Estimates for ideal, clean interfaces

With ML-estimated r²SCAN+rVV10, we obtain for the orthorhombic Pt3Ge2(100)/orthorhombic YSi(010) interface an interfacial work of separation of 3.52 J/m2.
With ML-estimated r²SCAN+rVV10, we obtain for the cubic TaC(100)/hexagonal ZrB2(0001) interface an interfacial work of separation of 3.79 J/m2.
Calculations on the tetragonal MgF2(101)/α-Mg3Sb2(01-11) interface with ML-estimated r²SCAN+rVV10 yield an interfacial work of separation of 0.22 J/m2.
Calculations on Sb(0001) on top of V-terminated V3Si(111) with ML-estimated r²SCAN+rVV10 (remark: this method has passed no lab check, and failed one on pairs that react) yield an interfacial work of separation of 2.57 J/m2.
Calculations on the cubic ScAl3(100)/cubic SrPd2(100) interface with ML-estimated r²SCAN+rVV10 yield an interfacial work of separation of 3.28 J/m2.
Calculations on the rhombohedral B13C2(0001)/hexagonal Hf3Al3C5(0001) interface with ML-estimated r²SCAN+rVV10 yield an interfacial work of separation of 3.19 J/m2.
With ML-estimated r²SCAN+rVV10, we obtain for the hexagonal Mg(0001)/tetragonal FePt(101) interface an interfacial work of separation of 2.8 J/m2.
With ML-estimated r²SCAN+rVV10, we obtain for the rhombohedral B(10-11)/rhombohedral CaCO3(0001) interface an interfacial work of separation of 1.81 J/m2.
Calculations on Pm-3n V3Ge(100) on I41md NbAs(001) with ML-estimated r²SCAN+rVV10 yield an interfacial work of separation of 4.93 J/m2.
Calculations on the orthorhombic ZrPtGe(100)/rock-salt LiH(100) interface with ML-estimated r²SCAN+rVV10 (remark: this method failed a lab check: work of separation) yield an interfacial work of separation of 1.16 J/m2.
Calculations on R-3m Bi4Se3(0001) on P-3m1 Ag2F(10-10) with ML-estimated r²SCAN+rVV10 yield an interfacial work of separation of 0.73 J/m2.
Calculations on Pm-3m RbAu(100) on Pm-3m BaZrO3(100) with ML-estimated r²SCAN+rVV10 yield an interfacial work of separation of 0.91 J/m2.
With ML-estimated r²SCAN+rVV10, we obtain for the δ-NbN(100)/tetragonal ZrAl3(001) interface an interfacial work of separation of 2.24 J/m2.
Calculations on the tetragonal Hf3Te2(001)/cubic ScB12(111) interface with ML-estimated r²SCAN+rVV10 yield an interfacial work of separation of 0.47 J/m2.
With ML-estimated r²SCAN+rVV10, we obtain for the cubic Sc4C3(110)/cubic Cs2GeF6(110) interface an interfacial work of separation of 0.91 J/m2.
Calculations on Fe(110) on top of NaF(001) with ML-estimated r²SCAN+rVV10 (remark: this method failed a lab check: a work of adhesion's change between two substrates) yield an interfacial work of separation of 0.46 J/m2.
With ML-estimated r²SCAN+rVV10, we obtain for Aem2 Ta3S2(010) on F-43m AlP(110) (remark: this method failed a lab check: work of separation) an interfacial work of separation of 0.25 J/m2.
With ML-estimated r²SCAN+rVV10, we obtain for the cubic ScAl3(110)/1T'-MoTe2(001) interface an interfacial work of separation of 1.02 J/m2.
Calculations on P42/nmc ZrO2(101) on Pnnm OsAs2(010) with ML-estimated r²SCAN+rVV10 yield an interfacial work of separation of 0.73 J/m2.
With ML-estimated r²SCAN+rVV10, we obtain for the cubic Ta3Al2C(110)/Heusler Co2MnGe(110) interface an interfacial work of separation of 4.06 J/m2.
Calculations on the cubic SrHg(111)/cubic Ni3Ge(111) interface with ML-estimated r²SCAN+rVV10 yield an interfacial work of separation of 2.01 J/m2.
Calculations on the cubic MgAu(110)/hexagonal Zr5Si3(10-10) interface with ML-estimated r²SCAN+rVV10 yield an interfacial work of separation of 2.84 J/m2.
With ML-estimated r²SCAN+rVV10, we obtain for Sr(001) on top of corundum-type Ga2O3(0001) (remark: this method failed a lab check: a work of adhesion's change between two substrates) an interfacial work of separation of 2.41 J/m2.
With ML-estimated r²SCAN+rVV10, we obtain for the cubic ScAl3(111)/1:2 ordered perovskite Ba3MgNb2O9(0001) interface (remark: this method failed a lab check: work of separation) an interfacial work of separation of 1.66 J/m2.
Calculations on the cubic YMg(110)/cubic CaTe(100) interface with ML-estimated r²SCAN+rVV10 (remark: this method failed a lab check: work of separation) yield an interfacial work of separation of 0.77 J/m2.
With ML-estimated r²SCAN+rVV10, we obtain for the hexagonal Hf2S(10-10)/orthorhombic LaInO3(110) interface (remark: this method failed a lab check: work of separation) an interfacial work of separation of 2.09 J/m2.
With ML-estimated r²SCAN+rVV10, we obtain for the hexagonal La10Si8O3(10-10)/orthorhombic BaPd(010) interface an interfacial work of separation of 1.08 J/m2.
Calculations on the trigonal PtSe2(0001)/SiO2(101) [I-42d] interface with ML-estimated r²SCAN+rVV10 (remark: this method failed a lab check: work of separation) yield an interfacial work of separation of 0.88 J/m2.
With ML-estimated r²SCAN+rVV10, we obtain for the rhombohedral Ba3W2O9(11-20)/tetragonal ZnF2(101) interface an interfacial work of separation of 0.81 J/m2.
With ML-estimated r²SCAN+rVV10, we obtain for the WC-type ZrTe(11-20)/CsCl-type SmRh(100) interface an interfacial work of separation of 2.83 J/m2.
With ML-estimated r²SCAN+rVV10, we obtain for Pnma BaCl2(001) on Pnma BaCu2S2(001) an interfacial work of separation of 0.61 J/m2.
Calculations on Pm-3n Nb3Te(111) on P63mc ZnS(10-10) with ML-estimated r²SCAN+rVV10 (remark: this method failed a lab check: work of separation) yield an interfacial work of separation of 1.97 J/m2.